# Output of a DFT surrogate for possibly hypothetical materials

[ML-r2SCAN+rVV10 with HSE06 band edges] BaSr2As2 (No. 164), Se_As, at the chemical potential limit most favorable to the defect (remark: further charges may be stable): defect formation energy E^f for a mid-gap Fermi level = 0.2 eV